Q: What does ML-r2SCAN with HSE06 band edges give for an Al atom occupying a Zn lattice site in Zn4P6N12S (space group I-43m, #217) (remark: further charges may be stable)?
A: The (+1/0) defect level above the top of the valence band is 5.06 eV.

Task: estimate the ML-r2SCAN with HSE06 band edges result for F on O's site in ZnSb2O6 (space group P42/mnm) (remark: further charges may be stable).
Answer: (+1/0) defect level above the top of the valence band 2.75 eV

Q: What does ML-HSE06 give for a F atom occupying an O lattice site in Hg2GeO4 (space group Fddd, #70) (remark: further charges may be stable)?
A: The (+1/0) defect level above the top of the valence band is 2.31 eV.

Q: What does ML-HSE06 give for an O-site vacancy in LuWO4 (space group I4_1/a, #88) (remark: further charges may be stable)?
A: The (+1/0) defect level above the top of the valence band is 1.12 eV.

Q: What does ML-r2SCAN+rVV10 with HSE06 band edges give for a Te atom occupying a Bi lattice site in bismuth pentafluoride (space group I4/m, #87) (remark: further charges may be stable)?
A: The (+1/0) defect level above the top of the valence band is 2.80 eV.

Q: What does ML-DD-RSH-CAM give for Zn on the Se site in Zn3BeSe4 (space group I-42m, #121) (remark: further charges may be stable)?
A: The (+1/0) defect level above the top of the valence band is 2.15 eV.

Task: estimate the ML-r2SCAN with HSE06 band edges result for Al on Mg's site in Mg2SnO4 (space group P4122) (remark: further charges may be stable).
Answer: (+1/0) defect level above the top of the valence band 4.60 eV

Q: What does ML-HSE06 give for a Nb atom occupying a Hf lattice site in Hf3ZrO8 (space group P-1, #2) (remark: further charges may be stable)?
A: The (+1/0) defect level above the top of the valence band is 3.61 eV.

Q: What does ML-HSE06 give for a Br atom occupying a S lattice site in AgAuTeS3 (space group P2_1/m, #11) (remark: further charges may be stable)?
A: The (+1/0) defect level above the top of the valence band is 0.37 eV.

Task: estimate the ML-HSE06 result for Cd on the Ag site in AgCd2GaS4 (space group I-42m, #121) (remark: further charges may be stable).
Answer: (+1/0) defect level above the top of the valence band 2.09 eV

Task: estimate the ML-HSE06 result for interstitial Si in calcium silicon nitride (space group Cmce, #64) (remark: further charges may be stable).
Answer: (+1/0) defect level above the top of the valence band 2.68 eV

Task: estimate the ML-HSE06 result for Rh on the Co site in spinel cobalt rhodite (remark: further charges may be stable).
Answer: (+1/0) defect level above the top of the valence band 0.77 eV

Task: estimate the ML-r2SCAN with HSE06 band edges result for P on the Ga site in GaInP2 (space group P-4m2, #115) (remark: further charges may be stable).
Answer: (+1/0) defect level above the top of the valence band 1.03 eV

Task: estimate the ML-r2SCAN with HSE06 band edges result for interstitial Be in RbBeF3 (space group P2_12_12_1, #19) (remark: further charges may be stable).
Answer: (+1/0) defect level above the top of the valence band 7.37 eV

Task: estimate the ML-HSE06 result for Mg on La's site in CaLaAgTe3 (space group P21/m) (remark: further charges may be stable).
Answer: (+1/0) defect level above the top of the valence band 0.09 eV

Q: What does ML-HSE06 give for a Zr atom occupying a La lattice site in SrLaSbTe (space group R3m, #160) (remark: further charges may be stable)?
A: The (+1/0) defect level above the top of the valence band is 0.90 eV.